Estimates, from a fitted model

For each compound: ML-estimated bulk modulus B [gigapascals]; ML-estimated atomic volume Ω [Å³]; ML-estimated room-temperature thermal conductivity [W/(m K)]; ML-estimated Young's modulus [GPa]; ML-estimated hardness [GPa]
Tb₀.₉Gd₀.₁, 40.5, 31.7, 6.1, 56, 0.69
MoWPr, 128, 20.8, 15.2, 121, 4.5
Fe₀.₀₆Mg₅.₉₄STe₅, 42.1, 30.7, 2.54, 36.3, 1.3
lutetium(III) selenide, 55, 27.0, 3.08, 74, 2.9
Co2P5, 166, 13.76, 22.2, 288, 13
Sr₄LiCrBN₅, 78, 15.64, 2.05, 99, 6.2
SrH₄SeO₆, 36.3, 11.52, 1.07, 39.7, 1.5
CuAgO1.8Cl0.2, 87, 13.25, 1.16, 48.6, 2.3
Ge₂TeS, 38.7, 24.0, 1.02, 39.2, 1.5
MoPN₃, 243, 9.93, 26.7, 358, 21
Br₆Rb₃Tl, 12.5, 38.5, 0.405, 14.0, 0.45
SrMnH₉, 32.3, 9.01, 2.17, 58, 2.3
gold(I) fluoride, 28.6, 17.42, 2.04, 17.6, 1.0
S₄O₇, 7.6, 18.18, 3.42, 14.1, 1.8
PrBeVO₅, 103, 12.27, 2.76, 135, 6.7
AsLi₄H₄CN₃O₄, 27.5, 10.14, 1.66, 39.8, 1.5
ZrSnS, 110, 20.2, 20.1, 152, 3.8
Ba1.43Sr0.57SnO4, 120, 15.85, 2.49, 152, 6.1
CuVO₃, 98, 10.69, 2.88, 93, 6.6
Cs₈P₀.₆Nb₅.₄O₁₉, 36.7, 20.2, 0.94, 41.2, 2.9
Pt₂Mo₃N, 376, 13.36, 12.5, 371, 10
Sr5P3F, 48.3, 26.5, 1.32, 74, 3.2
Zr₂O, 164, 15.82, 20.9, 220, 9
HfSnO₃, 32.3, 16.64, 5.8, 78, 6.8
Y0.15Gd2.85NbO7, 132, 13.61, 0.95, 182, 7.9
AlRh2 [I4/mmm], 209, 13.62, 23.1, 221, 4.7
PRuNi [P-62m, no. 189], 220, 11.97, 11.3, 214, 6.5
CaTl₂H₄O₂F₄, 30.2, 13.42, 0.73, 32.4, 1.4
BeP₄ [P2₁/c, no. 14], 72, 16.68, 13.3, 135, 7.8
EuNi₂, 99, 16.00, 13.3, 99, 3.3
Sr₆Sn₇O₂₀, 167, 13.10, 4.31, 219, 10
Sr₂BaTe₃O₁₁, 78, 15.05, 1.94, 96, 4.8